{"formula": "Ni₂BiPd₃S₅", "sg": "Pnma, #62", "xc": "ML-r²SCAN", "plasma frequency ω_p [eV]": 1.8}
{"formula": "(Al₂O₃)₀.₆₁₃(MgO)₀.₃₀₆(SiO₂)₀.₀₈₁ glass", "xc": "ML-r²SCAN", "remark": "a learned potential made the glass", "static relative permittivity ε_r": 8}
{"formula": "NaYPt₆O₈", "sg": "I4/mmm, #139", "xc": "ML-HSE06 with spin-orbit coupling", "estimated band gap [eV]": 0.3}
{"formula": "amorphous Hf0.9Sr0.1O1.9 on 4H-SiC", "xc": "ML-r²SCAN with hybrid band edges", "remark": "a learned potential made the glass; this method failed a lab check", "conduction-edge offset (barrier for electrons) [eV]": 0.8}
{"formula": "Li₂BaTe₂", "sg": "Pnma, #62", "xc": "ML-r²SCAN", "hole effective mass [m₀]": 0.7}
{"formula": "La₃CuSnSe₇", "sg": "P6₃, #173", "xc": "ML-r²SCAN+rVV10", "static relative permittivity": 17}
{"formula": "ZrNi/6H-SiC(0001̄) contact", "xc": "ML-r²SCAN", "interface energy [J m-2]": 1.2}
{"formula": "ZnFeCoNF₈", "sg": "P3̄m1, #164", "xc": "ML-r²SCAN+U and HSE06", "static relative permittivity": 6.0}